Surrogate-model predictions for possibly hypothetical materials.

ML-DFT (r2SCAN) run on monoclinic BaSi2B2O8 in C2, (021)-oriented surface, from the bulk band edges finished: ionization potential = 7.42 eV
ML-DFT (r2SCAN) run on tetragonal YW2Si2C in P4/mmm finished: formation energy = -0.39 eV per atom
ML-DFT (r2SCAN) run on orthorhombic LuLaB4 in Immm finished: plasma frequency = 4.47 eV
ML-DFT (r2SCAN) run on monoclinic TaAl5Zn2Pt4 in Cm finished: formation energy = -0.76 eV per atom
an ML model of a dielectric-dependent hybrid+SOC run on KTaO3/LaAl0.75Y0.25O3 on KTaO3(001) (remark: this method failed a lab check) finished: hole barrier from the first layer into the second = -0.12 eV
ML-DFT (r2SCAN) run on orthorhombic WNiSi in Pnma, (210)-oriented surface finished: adsorption energy of H by r2SCAN = -0.85 eV
ML-DD-r2SCANH run on Ba2LaSbO6 in R-3 finished: predicted band gap = 7.07 eV
ML-DFT (r2SCAN) run on Ni3InC in Pm-3m finished: bulk modulus = 206 GPa
ML-r2SCAN+rVV10 run on monoclinic La6AsS5 in C2/m finished: shear modulus = 44.1 GPa
ML-r2SCAN+rVV10 run on P14H9CuN6S in P312 finished: hole mass = 5.2 m_e
ML-DFT (r2SCAN) run on tetragonal SrTi2Ni6Ir9 in P4_2/mmc finished: predicted band gap = 0.00 eV
ML-DFT (r2SCAN) run on tetragonal Mg4SbTe3 in I4/mmm finished: resistivity at 300 K = 39.3 μΩ cm